Neural-network predictions (not first-principles results)

| compound | space group | system | functional | remark | result |
|---|---|---|---|---|---|
| Mg₂Sc₆Cu₅Pt₉ | C2/m | - | ML-r2SCAN | - | spontaneous magnetization 0.022 T |
| Pd₂S₃O₈ | C2/c | - | ML-r2SCAN+U shifted to the HSE06 gap | - | direct absorption onset at α = 1 μm⁻¹ 3.15 eV |
| Ta₂As | P4/nmm | - | ML-r2SCAN | - | bandwidth of hyperbolic dispersion 0.000 eV |
| MgVSn₂ | P4/mmm | - | ML-r2SCAN | - | ρ0 × λ 20.5 ×10⁻¹⁶ Ω m² |
| RhTaO4 | P2/m | - | ML-r2SCAN+U | - | predicted direct band gap deformation potential ∂Eg,dir/∂ln V -1.62 eV |
| ZnPt₂O₅ | Cmcm | - | ML-r2SCAN | - | e⁻ polaron binding energy 51 meV |
| ordered Cs₂RbAsSe₂.₅S₁.₅ | C2/m | - | ML-HSE06 | - | predicted band gap in the presence of spin-orbit coupling 2.44 eV |
| VS₂ (vanadium(IV) sulfide) | Pmma | neutral sulfur vacancy defect, S-rich limit | ML-r2SCAN+U | - | net magnetic moment change Δμ 1.84 μB |
| Pr₃Pt₂Sn₃ | Cmcm | - | ML-r2SCAN | 4f moments left out | total magnetic moment per atom 0.001 μB/atom |
| V2WCr | P4/mmm | - | ML-r2SCAN | - | elastic tensor component C44 56.2 GPa |
| BaAuPuS₃ | Cmcm | - | ML-r2SCAN+rVV10 shifted to the HSE06 gap | - | direct absorption onset at α = 1 μm⁻¹ 1.83 eV |
| LiSr2TcN4 | Pmn21 | - | ML-r2SCAN shifted to the HSE06 gap | - | direct absorption onset at α = 1 μm⁻¹ 2.98 eV |
| Al₁₄Ga₃Sn₇ | Pmmn | - | ML-r2SCAN | - | volume-normalized absorption cross section of a small nanosphere in water (400–700 nm) 4.69 μm²/μm³ |
| RaSO₃ | P2₁/m | - | ML-r2SCAN+rVV10 | - | vibrational free energy F_vib at T = 600 K -80 meV/atom |
| Ni₃Pb₂Se₂ | R-3m | - | ML-r2SCAN | - | imaginary part of the interband dielectric function at 0.5 eV 45.2 |
| Ba₂ZrPt₄Ge₃ | P-4m2 | - | ML-r2SCAN | - | reflectance dip wavelength 549 nm |
| KBBr₄ | P2₁/c | - | ML-r2SCAN + SOC | - | Eg (r2SCAN+SOC) 5.10 eV |
| NiZr₅ | P-62m | - | ML-r2SCAN | - | reflectance at a wavelength of 650 nm 61.2 % |
| InScO₃ | R-3 | native oxygen interstitial, at the allowed chemical potentials that minimize its formation energy | ML-r2SCAN with HSE06 band edges | further charges may be stable | formation energy (charge -1, Fermi level at VBM) 5.98 eV |
| V₃WAl | C2/m | - | ML-r2SCAN | - | real dielectric function ε1(633 nm) 2.4 |
| chalcopyrite BeGeAs₂ | - | - | ML-HSE06 | - | predicted minimum direct band gap 1.73 eV |
| Sr₂Zn₂In₈PdAu₅ | P2₁/c | - | ML-r2SCAN | - | ħω_p (max) 5.43 eV |
| Zr₃PS₃ | I4₁32 | - | ML-r2SCAN | - | elastic tensor component C12 41 GPa |
| WPtP2 | P63/mmc | - | ML-r2SCAN | - | imaginary part of the interband dielectric function at 0.75 eV 19.7 |